Be4 S1 Se3 (space group P-4m2, No. 115) by ML-r2SCAN+rVV10 → mean lattice thermal conductivity with one isotope of each element at 300 K by the Boltzmann equation in r2SCAN 89 W/(m K)